Predictions of a model fitted to DFT for known or invented materials (not simulated directly):

Compound & Symmetry & Case & Method & Remark & Defect formation energy at mid-gap [eV] \\
\hline
AgMgBeAlTe4 & Pc, #7 & substitutional Zn impurity at the Al site, at the chemical potential limit most favorable to the defect & ML-r²SCAN+rVV10 with HSE06 band edges & further charges may be stable & -0.24 \\